| crystal | space group | system | functional | remark | result |
|---|---|---|---|---|---|
| KNbO3/Ba0.5Sr0.5Sn0.25Ti0.75O3 heterostructure on La0.5Bi0.5ScO3(001) | - | - | an ML model of a dielectric-dependent hybrid+SOC | this method failed a lab check | conduction band offset of Ba0.5Sr0.5Sn0.25Ti0.75O3 with respect to KNbO3 0.59 eV |
| Cd0.4375Zn0.5625Se/CdS heterostructure on ZnTe(001) | - | - | ML-HSE06+SOC | this method failed a lab check | valence band offset of Zn0.5625Cd0.4375Se with respect to CdS 0.52 eV |
| Li3GaAu2I12 | P21/c, monoclinic | at 300 K | ML-r²SCAN+rVV10 | - | isotopically pure lattice thermal conductivity 0.33 W/mK |
| copper (Cu) | - | isolated As impurity | ML-r2SCAN | - | E_sol relative to the pure solute element 0.36 eV |
| In0.25Ga0.75As0.25Sb0.75/GaSb heterostructure on AlAs0.5625Sb0.4375(110) | - | - | ML-HSE06+SOC | this method failed a lab check | conduction band offset of GaSb with respect to In0.25Ga0.75As0.25Sb0.75 0.19 eV |
| Hf6Al2N | I4/mcm | (001) surface | ML-r2SCAN | - | surface energy γ 2.00 J/m² |
| Zr2RuB3 | Cmcm | - | ML-r2SCAN | - | bulk modulus B_0 231 GPa |
| orthorhombic Zn2SnO4(001) [spinel (100)] contacted by tetragonal MoO2(100) | - | - | ML-r²SCAN+rVV10 with HSE06 band edges | this method failed a lab check | electron injection barrier 0.85 eV |